Approximate values from a learned model for real and hypothetical materials (not calculations).

When ScAgTe3WSe (P-421m) is calculated with ML-DD-r2SCANH with spin-orbit coupling, the lowest direct band-to-band transition energy minus band gap in DD-r2SCANH is 0.185 eV.
We ran ML-DD-r2SCANH with spin-orbit coupling on CaSb₂O₆ (P-31m) and found that its lowest direct band-to-band transition energy minus band gap in DD-r2SCANH is 0.250 eV.
We ran ML-r2SCAN+rVV10 on La₂ZrS₅ (Pnma) and found that its θ_D (from mean phonon frequency) is 370 K.
We ran ML-r2SCAN and r2SCAN+rVV10 on AgZnGaSe₃ (Cm) and found that its lattice contribution to the static dielectric constant is 2.92.